Estimates, from a fitted model

Columns: ML-estimated heat of formation [eV/atom]; ML-estimated melting point [K]; ML-estimated bulk modulus [GPa]; ML-estimated Debye temperature θ_D [K]; ML-estimated thermal conductivity [W/mK]
Cs6Nd2Zr3CF20: -3.58 1188 39.2 239 0.85
Cu0.92Ni2.0493Pt0.0207Se4: -0.32 1002 88 251 7.0
SrZn2B2O6: -2.53 1404 75 377 2.59
NaSrCl3: -2.55 901 26.5 245 1.24
Cu2O5 (P2_12_12_1, no. 19): -0.26 674 42.3 351 8.7
AlCu3Te3: -0.35 1155 50 225 1.82
Ge2Pd: -0.34 900 118 257 24.6
AlMo2: -0.20 2140 208 501 24.8
Co2.73In0.045Al0.135N2: -0.12 1521 217 484 7.3
YbMg: -0.14 958 28.7 195 32.1
molybdenum trisulfide: -0.64 1001 35.5 277 7.9
Zr2H21Br9O10: -1.19 460 14.3 208 1.24
terbium(III) selenide: -2.11 1941 75 239 1.36
F7Zn3: -2.55 1073 83 396 6.5
Tm3Ga8As6P5: -0.72 1426 74 303 3.30
SC2N4O14: -0.42 333 12.4 240 1.95